Estimated by a model fitted to DFT

With ML-r2SCAN+rVV10, we obtain for an Im-3m Cs(110)/P-3m1 Rb2PtC2(11-20) junction (remark: this method failed a lab check: work of separation) a work of separation of 0.4 J/m².
Calculations on an I-4 Ni3P(110)/F-43m LuNiSb(100) junction with ML-r2SCAN+rVV10 (remark: this method failed a lab check: work of separation) yield a work of separation of 2.5 J/m².
With ML-r2SCAN+rVV10, we obtain for a P6/mmm NbAu2(10-10)/P6/mmm TiB2(0001) junction a work of separation of 6.1 J/m².
Calculations on a Fm-3m Au(111)/Fd-3m Co3O4(111) junction with ML-r2SCAN+rVV10 (remark: this method failed a lab check: work of separation) yield a work of separation of 1.7 J/m².